Every entry in this file is a machine-learned estimate of what the listed functional would return, not a calculated or measured result. Some random noise has been added.

Applied to a film of Re(0001) on VB(111) (CrB structure) with C at a dose of 1.1e15 cm^-2 at the interface (remark: not checked against measurements), ML-predicted r2SCAN gives the film-substrate work of separation (including relaxation, with the impurity remaining on the surface where it is more stable) as 4.1 J/m2.
Going by ML-predicted r2SCAN+rVV10, the relaxed work of separation (cost per unit area of detaching the film, with the impurity on the more favourable face) for the Tl(0001)-on-V-ended VB2(0001) (aluminium diboride structure) interface carrying 11.5 atoms of H per square nanometre (remark: this method has passed no lab check, and failed one on pairs that react) should be 1.0 J/m2.
We report the ML-predicted HSE06 neutral binding energy (referenced to the two isolated neutral defects, positive if pairing is favoured) for a defect pair in SiGe (F-43m) with one vanadium atom in place of a host Si atom next to Au occupying one Ge site as 1.3 eV.
Our ML-predicted HSE06 estimate of the interstitial trapping energy (energy before capture minus energy after, neutral charge states throughout) for the Co_i defect held at the vacancy-centred P4V cluster in silicon is about 3.0 eV.
The relaxed separation energy per unit area that ML-predicted r2SCAN+rVV10 assigns to Pt(111) deposited over a sheet density of 1.1e15 F atoms per cm² on Al2SiO5(001) (andalusite structure) (remark: this method failed a lab check: a work of adhesion's change between two substrates) is 1.2 J/m².
Going by ML-predicted r2SCAN+rVV10, the relaxed interfacial work of separation for the W(110)/molybdenum disilicide-type MoSi2(101) junction incorporating 13.0 atoms of Cr per square nanometre (remark: this method has passed no lab check, and failed one on pairs that react) should be about 5.0 J/m2.
In ML-predicted r2SCAN, the interface segregation energy (lowest-energy interface site minus semiconductor bulk site) associated with Pd3P (relaxed from COD 1539070) on SiGe(001) with one Mo atom in an interstitial position at the interface (remark: an idealized interface) is -2.7 eV.
We report the ML-predicted r2SCAN best-site segregation energy (interface minus semiconductor interior) for interstitial Pd at the buried interface of NbN (rock salt)-covered Si(001) (remark: an idealized interface) as -1.0 eV.
For the Sb(0001)/Fe2P-type Pd2Si(11-21) interface with B impurities at 1.2e15 cm⁻² (remark: not checked against measurements), the work of separation expected from ML-predicted r2SCAN is 0.1 J/m2.
In the ML-predicted r2SCAN description of amorphous Ga0.7La0.3O1.5 on Si(001) with substitutional C at the interface (remark: an idealized interface; a learned potential made the glass), the best-site segregation energy (interface minus semiconductor interior) is -0.7 eV.
Result for a vacant lattice site and Bi on the Ge sublattice on neighbouring sites in Ge, ML-predicted HSE06 level, pair binding energy (energy of the isolated neutral defects minus that of the neutral pair): 2.28 eV.
The ML-predicted r2SCAN functional places the segregation energy (energy change on moving the dopant from inside the semiconductor to its most stable interface site) for the EuSi2/SiGe(001) heterointerface hosting interstitial Mo (remark: an idealized interface) at -2.1 eV.
Applied to the CuZn(110)/rock salt-type ZrN(001) stack with 7.4 atoms/nm² of B between the layers (remark: not checked against measurements), ML-predicted r2SCAN gives the relaxed separation work as 2.88 J/m2.
When the dopant-decorated vacancy Bi3V in Ge after capturing N at an interstitial site is treated with ML-predicted HSE06, the capture energy (drop in energy on adding one neutral interstitial to the neutral cluster) is 1.9 eV.
